Within ML-r2SCAN, Ba₂InAgO₅ in No. 4 (temp. 300 K) is found to have a lattice thermal conductivity at a crystallite size of 100 nm of 1.3 W/(m·K). Ag2MgSnTeS3 in Cm (at 300 K) was studied in ML-r2SCAN+rVV10, where its lattice thermal conductivity at a crystallite size of 100 nm equals 0.6 W/(m·K). Within ML-r2SCAN, ScUSe3 in P21/c (at 300 K) is found to have a lattice thermal conductivity at a crystallite size of 100 nm of 1.2 W/(m·K). Within ML-r2SCAN+U, CoHfSbO6 in P42nm (at 300 K) is found to have a lattice thermal conductivity at a crystallite size of 100 nm of 6 W/(m·K).